# Properties predicted by machine learning for possibly hypothetical materials (not calculations)

1. Pd(001)/LiCl(110) stack: ML-r2SCAN+rVV10 with HSE06 band edges ΦBn 4.14 eV
2. Be2TiO4 (R-3): ML-r2SCAN+rVV10 mh* 3.9 mₑ
3. monolayer PbI2 on Td-WTe2: ML-r2SCAN+rVV10 unrelaxed work of adhesion 0.19 J m-2
4. Sc2B2Cl (#194): ML-r²SCAN predicted bandgap 0.00 eV
5. amorphous SiO2/HfO2 stack with an oxide layer whose cations are 75% cerium and 25% tantalum: ML-r²SCAN (remark: a learned potential made the glass; this method failed a lab check; the HfO2 is largely crystalline) ΔVth -0.473 V
6. Zr (#194), dilute solid solution of ruthenium: ML-r²SCAN solution energy referenced to the solute's elemental chemical potential 0.43 eV
7. Te11Pt6Rh (#15): ML-GGA-PBEsol bulk resistivity at room temperature 36.3 μΩ·cm
8. Li2ErSc10SeS10(10-13) slab (#164): ML-r²SCAN electron work function 2.92 eV
9. single-layer antimonene on a Pb(111) electrode: ML-r2SCAN+rVV10 unrelaxed work of adhesion 0.42 J m-2
10. bilayer YNNi: ML-r2SCAN+rVV10 (remark: this method failed a lab check) separation energy per unit area 0.413 J m-2
11. W4SiTe8(110) slab (#216): ML-r²SCAN surface energy σ 0.50 J m-2
12. Li2CeP2(0001) grown on MgAl2C2(0001): ML-r2SCAN+rVV10 with HSE06 band edges barrier height for holes going from the film to the substrate -0.61 eV